Estimates, from a fitted model

compound | ML-estimated hardness [GPa]
Fe0.015Co0.96Ni0.029SbSe0.0398S0.9562: 9.1
GdIr3B: 9.4
Co1.69Cr0.31FeGe: 5.9
Mn0.7Pd0.3Se2O5 (space group C2/c): 3.29
CrPtTe4: 1.95
Nb1.12Co1.88: 14.5
germanium carbide: 24.4
LiLuO2: 6.3
SnAl (space group Pnma): 2.19
Co2Al2Yb (space group I4/mmm): 5.4
Cd3Ag2Te4: 0.74
Zr0.85Ta0.15B2: 21.5
Mn2AlRu2: 5.2
scandium hexaboride: 26.1
Tb2MnTe6: 1.74
CeCr3Ni: 5.5
Ge0.93Sn0.07 (space group Fd-3m): 6.4
La0.7Y0.3Rh2: 4.68
NiCoGePd: 3.47
Cs2Al6Ge3Te14: 1.89
SrYb2Nd2O7: 8.4
Ti2Al0.72Sn0.28C (space group P63/mmc): 5.4
Ti0.96Zn0.04Si: 14.1
Br2O5 (space group P63/mmc): 1.66